Output of a DFT surrogate.

Q: What does ML-r2SCAN+rVV10 give for rhombohedral ZnLi4P2 [R3m]?
A: The me* is 0.36 m₀.

Q: What does ML-HSE06 + spin-orbit coupling give for the InSb0.125As0.875/In0.25Ga0.75As0.5625Sb0.4375 heterojunction grown on InP(110) (remark: this method failed a lab check)?
A: The barrier height for holes going from InAs0.875Sb0.125 to In0.25Ga0.75As0.5625Sb0.4375 is -0.05 eV.

Task: estimate the ML-r2SCAN+rVV10 with HSE06 band edges result for a N-on-Se substitution (N_Se) in tetragonal Mg2TeSe [I-42d] (growth conditions giving the lowest defect formation energy) (remark: further charges may be stable).
Answer: E_form (EF at midgap) 1.13 eV

Q: What does ML-r2SCAN+rVV10 give for a (0001)-oriented rhombohedral Pb2SeS surface [R-3m]?
A: The ionization potential is 4.69 eV.

Q: What does ML-HSE06 + spin-orbit coupling give for the Cd0.8125Zn0.1875Se/Hg0.25Cd0.75S0.375Se0.625 heterojunction grown on ZnTe(001) (remark: this method failed a lab check)?
A: The barrier height for electrons going from Zn0.1875Cd0.8125Se to Hg0.25Cd0.75S0.375Se0.625 is -0.37 eV.

Q: What does ML-r2SCAN+rVV10 give for cubic TlHgRbTe [F-43m]?
A: The heat of formation is -0.53 eV atom⁻¹.

Task: estimate the ML-HSE06 + spin-orbit coupling result for In0.8125Al0.1875As/In0.75Ga0.25As on InAs(001) (remark: this method failed a lab check).
Answer: barrier height for holes going from In0.8125Al0.1875As to In0.75Ga0.25As -0.13 eV

Q: What does ML-r2SCAN with HSE06 band edges give for S vacancy in AgCd2BS4 [I-42m] (in the growth that favours it most) (remark: further charges may be stable)?
A: The E_form (EF at midgap) is 1.99 eV.

Task: estimate the ML-r2SCAN+rVV10 with HSE06 band edges result for a paraelectric BaAl2O4(0001)/hexagonal ZnS(0001)A [4H polytype] heterostructure.
Answer: barrier height for holes going from BaAl2O4 to ZnS -1.21 eV

Task: estimate the ML-r2SCAN+rVV10 result for amorphous silicon niobium oxide (Si0.52Nb0.48O2.24) (remark: a learned potential made the glass).
Answer: modulus of elasticity in tension 58 GPa

Task: estimate the ML-r2SCAN+rVV10 with HSE06 band edges result for the 1L-ZrSe3/Mo(111) interface (remark: this method failed a lab check).
Answer: φBn 0.18 eV

Q: What does ML-HSE06 give for amorphous Te37Ga6S57 (remark: a learned potential made the glass)?
A: The predicted bandgap without tail states is 1.58 eV.

Task: estimate the ML-HSE06 result for rhombohedral UBr2F [R3m].
Answer: predicted band gap Eg 2.28 eV

Task: estimate the ML-r2SCAN+rVV10 result for amorphous boron tellurium zinc oxide (B0.5Te0.45Zn0.05O1.7) (remark: a learned potential made the glass).
Answer: modulus of elasticity in tension 45.4 GPa

Task: estimate the ML-r2SCAN+rVV10 with HSE06 band edges result for P63/mmc WSe2(0001) on R-3m KNdTe2(10-14) (remark: 4f levels left out).
Answer: barrier height for holes going from WSe2 to KNdTe2 -0.38 eV

Task: estimate the ML-r²SCAN result for monoclinic AlV2B8 [C2/m].
Answer: predicted band gap Eg 0.00 eV

Q: What does ML-r2SCAN+rVV10 with HSE06 band edges give for a monoclinic Ag2SiS3(10-1)/orthorhombic Ca3GeO(110) heterostructure?
A: The barrier height for holes going from Ag2SiS3 to Ca3GeO is -2.23 eV.

Task: estimate the ML-r2SCAN with HSE06 band edges result for P on S's site in Co3InSnS2 [R-3m] (remark: further charges may be stable).
Answer: acceptor level (0/-) above Ev 0.09 eV

Task: estimate the ML-r²SCAN result for crystalline V3Be on amorphous HfO2 (remark: a learned potential made the glass; this method failed a lab check).
Answer: effective work function 3.80 eV

Task: estimate the ML-r²SCAN result for orthorhombic IrHo3B7 [Cmcm].
Answer: ħω_p 2.27 eV

Task: estimate the ML-r²SCAN result for rhombohedral Rh8LaSr3 [R3m].
Answer: ħω_p 4.00 eV

Q: What does ML-r2SCAN+rVV10 give for a (001)-oriented monoclinic CuKPO4 surface [P2_1]?
A: The ionization potential is 5.11 eV.

Task: estimate the ML-r²SCAN result for trigonal IrMo4Ag3Th2 [P3m1].
Answer: bulk resistivity at room temperature 48 μΩ·cm

Q: What does ML-r2SCAN+rVV10 give for a neutral Cu vacancy (V_Cu) in monoclinic SnHgCu2TeSe3 [Cm] (Cu-rich chemical potentials)?
A: The E_form is 0.27 eV.